Values estimated by a neural network:

ML-r2SCAN+rVV10 with HSE06 band edges predicts that Ir (001) in contact with cubic perovskite-type KMgF3 (110) has an n-type barrier height of 4.10 eV.

ML-r2SCAN+rVV10 with HSE06 band edges predicts that Ru (0001) in contact with fluorite-type CeO2 (110) has an n-type barrier height of 0.83 eV.

ML-r2SCAN+rVV10 with HSE06 band edges predicts that CuPd (110) in contact with zabuyelite-type Li2CO3 (001) has an n-type barrier height of 4.22 eV.

ML-r2SCAN+rVV10 with HSE06 band edges gives RuAl (110) in contact with β-NaFeO2-type LiGaO2 (100) an n-type barrier height of 1.55 eV.